compound & space group & method & bulk modulus K [GPa] \\
\hline
TcPt$_4$ & I4/m & ML-DFT-PBEsol & 301 \\